Estimates, from a fitted model

Each compound, then its ML-estimated bulk modulus B [gigapascals]
tin nitride Sn2N3: 170
Co5Si3: 210
ZrTeFe: 120
Al-Re compound Al22Re: 90
B6S: 180
Sr(CuSb3)4: 62
monoclinic nickel tungsten sulfide NiWS4 (No. 13): 58
EuVO3.6Se0.4: 130